amorphous Sn$_{0.7}$P$_{0.3}$O$_{2.15}$ gate dielectric on 4H-SiC by ML-r²SCAN with hybrid band edges (remark: a learned potential made the glass; this method failed a lab check) → conduction-edge offset (Sn$_{0.7}$P$_{0.3}$O$_{2.15}$ relative to 4H-SiC) -0.88 eV
PrFeB$_4$ (211) surface in No. 216 by ML-r²SCAN → work function φ 3.40 eV
BaAu$_2$O$_2$ in No. 139 by ML-r²SCANh (remark: without LO-TO splitting) → highest optical phonon frequency at Γ 591 cm-1
glassy aluminum barium silicon oxide (Ba/(Al+Ba+Si) = 0.25, Si/(Al+Ba+Si) = 0.08) by ML-r²SCAN+rVV10 (remark: a learned potential made the glass) → Young's modulus of elasticity 80 GPa
crystalline Tc/amorphous ZrO$_2$ by ML-r²SCAN (remark: a learned potential made the glass; this method failed a lab check) → metal gate effective work function 4.24 eV
RbCu2MoBr8 in P-1 by ML-r²SCAN+U+rVV10 → effective mass (holes) 4.5 mₑ
Ag (111)/1L GaSe contact by ML-r²SCAN+rVV10 with HSE06 band edges (remark: this method failed a lab check) → n-type SBH 0.59 eV
Nd2CuGe2O8 in Cm, (010) surface by an ML model of the study of adsorption in HSE06 (starting from r²SCAN's structures) → ΔE$_{ads}$(OH) at the HSE06 level 1.05 eV
Mg$_2$GaCu$_8$Ni in No. 123 by ML-r²SCAN → shear elastic modulus 42.3 GPa
amorphous Hf98La2 oxynitride with 50% N by ML-r²SCAN+rVV10 (remark: a learned potential made the glass) → E$_{form}$ -2.69 eV/atom
InAlAs (In fraction 0.1875)/InAlAs (In fraction 0.3125) interface (substrate: InP(110)) by ML-HSE06 + SOC (remark: this method failed a lab check) → VBO (In$_{0.1875}$Al$_{0.8125}$As relative to In$_{0.3125}$Al$_{0.6875}$As) -0.05 eV
In$_{0.1875}$Ga$_{0.8125}$As$_{0.0625}$Sb$_{0.9375}$/In$_{0.5625}$Ga$_{0.4375}$As$_{0.625}$Sb$_{0.375}$ interface (substrate: InP(001)) by ML-HSE06 + SOC (remark: this method failed a lab check) → CBO (In$_{0.5625}$Ga$_{0.4375}$As$_{0.625}$Sb$_{0.375}$ relative to In$_{0.1875}$Ga$_{0.8125}$As$_{0.0625}$Sb$_{0.9375}$) -0.56 eV
ZnSeF$_6$ in No. 62 by ML-r²SCAN → effective mass (holes) 2.74 mₑ
β-Al$_{0.75}$In$_{0.25}$GaO$_3$/β-AlGaO$_3$ interface (substrate: β-In$_{0.25}$Lu$_{1.75}$O$_3$(010)) by an ML model of a dielectric-dependent hybrid + SOC (remark: this method failed a lab check) → CBO (β-AlGaO$_3$ relative to β-Al$_{0.75}$In$_{0.25}$GaO$_3$) 0.48 eV
Sr$_2$MgNi$_4$Ge$_3$ in No. 115 by ML-r²SCAN → shear elastic modulus 34.2 GPa
NaCoTeO5 in C2/c by ML-r²SCAN+U → effective mass (holes) 4.0 mₑ
glassy SiYON (30.8 at.% Si, 11.4 at.% Y, 16.2 at.% O and 41.6 at.% N) by ML-r²SCAN (remark: a learned potential made the glass) → static dielectric constant ε$_0$ 11.7
InAs/ZnSSe (Se fraction 0.9375) interface (substrate: ZnS$_{0.1875}$Se$_{0.8125}$(110)) by ML-HSE06 + SOC (remark: this method failed a lab check) → CBO (ZnS$_{0.0625}$Se$_{0.9375}$ relative to InAs) 0.76 eV
CuZn(110) on BaO(110) (rock salt structure) by ML-r²SCAN+rVV10 with HSE06 band edges → n-type SBH 0.77 eV
In$_{0.75}$Al$_{0.1875}$Ga$_{0.0625}$As$_{0.75}$Sb$_{0.25}$/Al$_{0.6875}$Ga$_{0.3125}$As$_{0.25}$Sb$_{0.75}$ interface (substrate: GaSb(001)) by ML-HSE06 + SOC (remark: this method failed a lab check) → CBO (Al$_{0.6875}$Ga$_{0.3125}$As$_{0.25}$Sb$_{0.75}$ relative to In$_{0.75}$Al$_{0.1875}$Ga$_{0.0625}$As$_{0.75}$Sb$_{0.25}$) 0.98 eV
Ta13V2 in P42/mnm, (310) surface by ML-r²SCAN → work function φ 3.98 eV
Be3Tl on amorphous HfSiO4 with 7 O/nm² between them by ML-r²SCAN (remark: a learned potential made the glass) → unrelaxed work of adhesion 2.44 J/m²
CaPdAs$_6$ in No. 12 by ML-r²SCAN → estimated electronic band gap 0.00 eV
RbK2Cu3P2 in No. 166 by ML-r²SCAN → static relative permittivity 10.9
Ac3Al5O12 in Ia-3d, at 300 K by ML-r²SCAN → phonon thermal conductivity of the isotopically pure crystal 6.5 W/m-K
crystalline W$_3$TaN$_4$/amorphous HfO$_2$, interfacial oxygen 7 nm⁻² by ML-r²SCAN (remark: a learned potential made the glass) → unrelaxed work of adhesion 4.09 J/m²
NaCa$_3$GaN$_2$Te$_2$ in No. 14, neutral tellurium vacancy, Te-rich conditions by ML-r²SCAN+rVV10 → energy of formation 4.08 eV
MgZn$_2$Te$_3$ (010) surface in No. 9 by an ML model of the study of adsorption in HSE06 (starting from r²SCAN+rVV10's structures) → energy of oxygen adsorption with the Heyd–Scuseria–Ernzerhof (HSE06) functional 1.41 eV
Be3In2Te5Pb5 in Amm2 by ML-LDA → shear elastic modulus 19.2 GPa
ZrRh$_6$Ge$_3$P (0001) surface in No. 187 by ML-r²SCAN → surface energy per unit area 1.85 J/m²
potassium thioarsenate (K$_3$AsS$_4$) in No. 173, (10$\bar{1}$0) facet, from the bulk band edges by ML-HSE06 → ionization potential (IP) 5.04 eV
Ga$_4$GeSb$_2$Te in No. 121 by ML-HSE06 → estimated electronic band gap 0.88 eV